{"formula": "Y3ScPt8", "sg": "R3m", "xc": "ML-DFT (r2SCAN)", "atomic volume [Å^3/atom]": 18.1}
{"formula": "BaCo2(BO3)2", "sg": "I-42m", "xc": "ML-DFT (r2SCAN)", "atomic volume [Å^3/atom]": 12.8}
{"formula": "SmPd2Ga2", "sg": "Pmma", "xc": "ML-DFT (r2SCAN)", "atomic volume [Å^3/atom]": 18.5}
{"formula": "Ca4Ni9Hg3P4O26", "sg": "P1", "xc": "ML-r2SCAN+U", "atomic volume [Å^3/atom]": 11.6}
{"formula": "Si3AsCl", "sg": "C2/m", "xc": "ML-r2SCAN+rVV10", "atomic volume [Å^3/atom]": 23.4}
{"formula": "Ag5Zn4In", "sg": "P4/mmm", "xc": "ML-DFT (r2SCAN)", "atomic volume [Å^3/atom]": 16.4}
{"formula": "Y4SiO2", "sg": "R-3m", "xc": "ML-r2SCAN+rVV10", "atomic volume [Å^3/atom]": 20.1}
{"formula": "Sr6N3H2", "sg": "C2/m", "xc": "ML-DFT (r2SCAN)", "atomic volume [Å^3/atom]": 23.5}